crystal	symmetry	case	functional	remark	result
CaPtAl5	P4/mmm	-	ML-r2SCAN meta-GGA	-	ΔEf -0.53 eV atom⁻¹
β-Al0.75In0.5Ga0.75O3/β-Al0.75In0.25GaO3 on β-Ga2O3(010)	-	-	an ML model of a dielectric-dependent hybrid + SOC	this method failed a lab check	valence band offset ΔEv (positive if lower in the second layer) 0.03 eV
SrTeSe2	Pm, No. 6	Cl(Se) center, in the growth that favours it most	ML-r²SCAN+rVV10 with HSE06 band edges	further charges may be stable	midgap formation energy 0.74 eV
Zn3Mg2S5	C2, No. 5	-	ML-r²SCANh	without LO-TO splitting	highest-frequency Γ mode without LO–TO splitting 370 cm⁻¹
(011)-oriented BiCs2Sb surface	P2_12_12_1, No. 19	from the bulk band edges	ML-HSE06 hybrid DFT	-	IP 2.36 eV
interface of SrSnO3 with LaScO3 grown on SrTiO3(001)	-	-	an ML model of a dielectric-dependent hybrid + SOC	this method failed a lab check	valence band offset ΔEv (positive if lower in the second layer) -0.84 eV
In2Ba3O6	I4/mmm, No. 139	Ba(In) center, in the growth that favours it most	ML-r²SCAN with HSE06 band edges	further charges may be stable	midgap formation energy 2.23 eV
SiS2	P-3m1	V on Si's site	an ML model of the study of a defect (r²SCAN+rVV10, against HSE06's band edges)	further charges may be stable	mid-gap defect formation energy in the most favourable chemical-potential limit 0.50 eV